Machine-learning estimates, not calculations

Crystal	Symmetry	Case	Functional	Binding energy of the complex (Se_O^0 + Ta_Hf^0 → (Se_O-Ta_Hf)^0, positive = bound) [eV]
polar orthorhombic HfO2	#29	selenium substitutional on oxygen next to a tantalum substitutional on hafnium	ML-predicted HSE	0.52